Estimates, from a fitted model

# ML-estimated direct band gap [electron volts]; ML-estimated Debye temperature [kelvins]; ML-estimated bandgap [electron volts]; ML-estimated thermal conductivity [W/(m K)]; ML-estimated highest zone-center phonon frequency [cm⁻¹]
Ge0.2Sn0.8S = 1.37 220 1.28 0.88 311
Bi$_{3}$AgSe$_{3}$F$_{4}$ = 1.94 190 1.22 0.66 316
monoclinic Nb$_{2}$Pr$_{2}$O$_{7}$I$_{2}$ (space group C2/m, No. 12) = 2.80 290 2.65 1.77 775
Ag$_{3}$AsSe$_{4}$ = 0.97 160 0.93 0.371 268
AgCu$_{2}$TlS$_{4}$ = 0.88 220 0.98 1.15 344
Pb$_{0.6}$Ba$_{0.4}$Ti$_{0.995}$Mn$_{0.005}$O$_{3}$ = 3.46 350 3.37 2.14 752
Rb$_{2}$AgBiBr$_{5.7}$I$_{0.3}$ = 2.59 140 2.14 0.318 179
cubic Mg$_{2}$Te$_{2}$O$_{7}$ (space group Fd$\bar{3}$m, No. 227) = 3.94 480 3.48 3.98 819
SrZr$_{0.9}$Ti$_{0.1}$B$_{2}$O$_{6}$ = 5.24 490 4.59 4.31 1311
Ta$_{0.4}$Hf$_{0.6}$N$_{0.5}$O$_{1.5}$ = 2.76 440 2.34 3.59 840
EuErCuSe3 = 1.71 220 1.78 1.26 195
LaYO4 = 5.46 440 4.67 3.47 777
Ga$_{2}$Si$_{2}$Ag$_{4}$Se$_{8}$S = 2.33 200 2.37 0.346 462
Cu$_{0.9}$Tl$_{0.1}$In$_{5}$S$_{8}$ = 1.69 250 1.40 2.35 357
CdRbI$_{3}$ = 3.33 110 3.06 0.372 155
Ga$_{1.27}$Co$_{0.73}$O$_{3}$ = 3.44 560 2.73 5.9 726
Hg$_{3}$KF$_{4}$ = 3.51 160 2.54 1.08 376
Al$_{3}$IrGe$_{3}$ = 0.96 360 0.80 8.5 387
Li$_{0.08}$Tl$_{0.92}$Se = 0.85 130 0.89 0.360 264
CdSeO4 (space group Cmmm) = 4.63 310 4.11 4.46 904
samarium orthoantimonate = 4.65 430 4.13 5.2 749
AgDySrS$_{3}$ = 2.86 260 2.62 1.20 274
RhSi$_{3}$P$_{3}$ = 1.79 560 1.68 12.9 513
ScNaK$_{2}$I$_{6}$ = 2.98 130 2.79 0.59 218